Estimates, from a fitted model

# ML-estimated Debye temperature [K]; ML-estimated thermal conductivity [W/(m K)]; ML-estimated volume per atom [Å³]; ML-estimated bulk modulus [GPa]; ML-estimated enthalpy of formation [eV/atom]
Fe<sub>3</sub>Ta<sub>3</sub>Na<sub>2</sub>Rb<sub>2</sub>O<sub>14</sub>: 392 2.86 13.6 101 -2.45
SiTmCo: 363 7.2 16.2 121 -0.77
Dy$_{4}$FeAl$_{12}$: 426 20.5 18.6 89 -0.44
SrTaNb: 183 15.3 25 65 0.13
LuC<sub>2</sub>Au: 268 16.3 14.4 130 -0.12
YbB<sub>2</sub>Ir<sub>2</sub> [P4/mbm]: 279 12.0 13.8 212 -0.70
BaOS: 242 1.69 23 50 -2.18
Ir<sub>0.69</sub>Re<sub>0.31</sub>: 433 59 14.2 361 -0.20
Mn<sub>1.6</sub>Fe<sub>1.4</sub>Sn<sub>0.75</sub>Sb<sub>0.25</sub>: 318 4.78 14.7 89 -0.06
CaCo3Ru4O12: 510 3.59 10.2 219 -1.44
TiVGe: 454 14.6 15.1 139 -0.58
Nb<sub>5</sub>Sb<sub>2</sub>In [I4/mcm]: 309 9.1 19.1 151 -0.34
V2Fe2C3: 641 12.3 9.3 253 -0.27
EuAu<sub>0.3</sub>Pd<sub>2.7</sub>B<sub>0.48</sub>: 212 14.6 16.6 128 -0.66
Pt<sub>6</sub>FeSr<sub>5</sub>O<sub>18</sub> [P-1]: 318 3.46 13.3 129 -1.70
TiRe2 [P63/mmc]: 330 19.9 15.4 289 -0.32